Estimates for ideal, clean interfaces

the NiAl(110)/wurtzite-structured AlN(101̄0) interface was studied in ML-r2SCAN+rVV10 (remark: this method failed its lab check), where its ideal work of separation (W_sep) equals 2.3 J m-2.
Within ML-r2SCAN+rVV10, cubic YbHg(110) on an orthorhombic BaI₂(100) substrate (remark: this method failed a lab check: work of separation) is found to have a separation work of 0.7 J m-2.
Within ML-r2SCAN+rVV10, cubic Ca(110) on a cubic TaN(100) substrate is found to have a separation work of 1.5 J m-2.
Within ML-r2SCAN+rVV10, cubic CoGa(110) on a fcc Cu(100) substrate is found to have a separation work of 3.2 J m-2.
Within ML-r2SCAN+rVV10, the Au(001)/TiO₂(001) (anatase type) interface (remark: this method failed a lab check: a work of adhesion's change between two substrates) is found to have an ideal work of separation (W_sep) of 0.8 J m-2.
R-3m B6O(0001) on P42/mnm MgH2(101) was studied in ML-r2SCAN+rVV10, where its separation work equals 3.2 J m-2.
trigonal ZrTe₂(0001) on a cubic Ca₃SnO(100) substrate was studied in ML-r2SCAN+rVV10 (remark: this method failed a lab check: work of separation), where its separation work equals 0.9 J m-2.
cubic Sc₃InN(100) on a NaCl-type NdSb(100) substrate was studied in ML-r2SCAN+rVV10, where its separation work equals 2.1 J m-2.